Source of all values: a machine-learned model estimating the named method's output, not calculations or measurements. Some random noise has been added.

Based on surrogate DFT-HSE06, the pairing energy (neutral pair from neutral constituents, positive = bound) for S substituting for O neighboring a Cu interstitial defect in rutile germanium oxide (P4$_{2}$/mnm, #136) is estimated at 0.15 eV.
Surrogate DFT-HSE06 predicts the binding energy (positive if they attract) (between neutral defects) for Mg on Sc's site next to interstitial Ta in cubic Sc2O3 (Ia-3) to be about 5.2 eV.
Property: binding energy for neutral defects (energy released on pairing); system: a B–Hf defect pair (B(W)–Hf(W)) in 2H-WSe2; surrogate DFT-HSE06 value: 0.4 eV.
System: Co on N's site next to interstitial S in Si2N2O (Cmc21); functional: surrogate DFT-HSE06; binding energy (positive if they attract) (between neutral defects): 2.7 eV.
